A fitted model's guesses

## Ca2Ge2P2Se11 in Pmma
ML-r2SCAN+rVV10 results
atomization energy per atom: 3.6 eV/atom

## AgLi4Zr5 in P4/mmm, no. 123
ML-DFT (r2SCAN) results
atomization energy per atom: 3.7 eV/atom

## SrSnN in P4/nmm
ML-r2SCAN+rVV10 results
atomization energy per atom: 4.1 eV/atom

## BiAu3Sb in P-1, no. 2
ML-DFT (r2SCAN) results
atomization energy per atom: 3.0 eV/atom